Estimates for ideal, clean interfaces

According to surrogate r2SCAN+rVV10, Rh(111) on Si-ended Ti3SiC2(0001) (312 MAX structure) (remark: this method has passed no lab check, and failed one on pairs that react) has a work of separation of 5.2 J/m².
According to surrogate r2SCAN+rVV10, Fd-3m Bi2Ru2O7(111) on Pnma MoGe2(001) has a work of separation of 3 J/m².
At the surrogate r2SCAN+rVV10 level, F-43m InP(111)A on Pnma BaCu$_2$Se$_2$(101) shows a work of separation of 1.3 J/m².
At the surrogate r2SCAN+rVV10 level, Fm-3m Au(110) on Pmn2$_1$ Cu$_3$PSe$_4$(110) (remark: this method failed a lab check: work of separation) shows a work of separation of 0.9 J/m².
At the surrogate r2SCAN+rVV10 level, P6$_3$/mmc Nb$_4$AlC$_3$(0001) on P6$_3$mc GaN(0001)B (remark: this method failed a lab check: work of separation) shows a work of separation of 3.8 J/m².
At the surrogate r2SCAN+rVV10 level, P6/mmm TaB$_2$(10-11) on Fm-3m Na$_2$Te(111) (remark: this method failed a lab check: work of separation) shows a work of separation of 0.7 J/m².
According to surrogate r2SCAN+rVV10, Pm-3m LiTl(100) on C2/m TiO(001) has a work of separation of 1.7 J/m².
According to surrogate r2SCAN+rVV10, P6$_3$/mmc Nb$_4$AlC$_3$(0001) on I4/mcm Ta$_2$Si(101) has a work of separation of 4.3 J/m².
At the surrogate r2SCAN+rVV10 level, Pm-3m NiAl(110) on P-3m1 Ce$_2$N$_2$Se(01-11) (remark: this method failed a lab check: work of separation) shows a work of separation of 1.6 J/m².
At the surrogate r2SCAN+rVV10 level, Fm-3m Cu(110) on R-3m RbHoSe2(10-14) (remark: this method failed a lab check: work of separation) shows a work of separation of 1.1 J/m².
At the surrogate r2SCAN+rVV10 level, Pbam Ru5Si3(110) on Pm-3m TmAu(110) shows a work of separation of 3.5 J/m².
According to surrogate r2SCAN+rVV10, Fm-3m Pd(100) on Pm-3m TbMg(111) has a work of separation of 4.1 J/m².